Machine-learning estimates, not calculations

compound & functional & remark & work of separation [J/m²] \\
\hline
V2C(111) [Pbcn]/BaTe2(100) [I4/mcm] stack & estimated r2SCAN+rVV10 & this method failed a lab check: work of separation & 2.17 \\
TiN(001) deposited on MoO2(100) & estimated r2SCAN+rVV10 & this method has passed no lab check, and failed one on pairs that react & 2.07 \\
Pb(100) [Fm-3m]/ThNi2(10-11) [P6/mmm] stack & estimated r2SCAN+rVV10 & - & 1.8 \\
I4/mmm Dy2O2Te(103) on Fd-3m MgAl2O4(110) & estimated r2SCAN+rVV10 & - & 1.42 \\